In place of calculations or measurements, all entries below give a machine-learned model's estimate of what the named method would yield. Some random noise has been added.

The ML-estimated r2SCAN number for the minimum segregation energy (interface minus semiconductor interior, at the most favourable site) of interstitial Mn where CaAl2 meets Si(001) (remark: an idealized interface) is -1.24 eV.
At the ML-estimated HSE06 level, the pair binding energy for one Pd atom in an interstitial position and Al at an interstitial site in adjacent positions in the quartz-type GeO2 lattice (remark: all defects neutral) is 1.71 eV.
Q: What is the ML-estimated r2SCAN energy of segregation (dopant at the optimal interface site minus dopant in the semiconductor) for the Be_Si substitutional defect at the Pd3B/Si(001) interface (remark: an idealized interface)? A: -2.45 eV.
Next is Pd(001) in contact with tugarinovite-type MoO2(100) across an interface containing P at a dose of 4.3e14 cm^-2 (remark: this method has passed no lab check, and failed one on pairs that react), where ML-estimated r2SCAN+rVV10 puts the work of separation at 1.3 J/m2.
The ML-estimated HSE06 result for the neutral complex binding energy of the 1NN complex of the Y_Si substitutional defect with Nb at an interstitial site in SiGe (F-43m) is 2.40 eV.
The ML-estimated HSE06 value of the pairwise binding energy for a pair of adjacent defects in Ge (Fd-3m) comprising a substitutional Be atom and Sb occupying one Ge site (remark: all defects neutral) is 1.8 eV.
When an interface between Sc3Si5 and Si(001) containing a single Al atom replacing Si (remark: an idealized interface) is treated with ML-estimated r2SCAN, the bulk-to-interface transfer energy (dopant energy at the best interface site minus that in the semiconductor) is about -0.71 eV.
For a system consisting of the 1NN complex of the S-on-Ge substitution with vanadium occupying one Si site in SiGe (remark: all defects neutral), the ML-estimated HSE06 defect-pair binding energy is about 1.8 eV.
Estimated work of adhesion (energy per area to part the interface into relaxed surfaces, leaving the impurity where the energy is lower) for an overlayer of Au(111) on IrO2(110) (rutile structure) with 4.2 atoms/nm² of S at the buried interface (remark: this method has passed no lab check, and failed one on pairs that react) (ML-estimated r2SCAN+rVV10): 1.2 J/m2.
